# Surrogate-model predictions for real and hypothetical materials (not calculations)

## GeMn2Ni2SnTa2 (R-3m), (0001) slab
ML-r2SCAN results
E_surf: 1.6 J/m²

## BaMg4N4Sr (P-3m1), (10-12) slab
ML-r2SCAN results
E_surf: 0.8 J/m²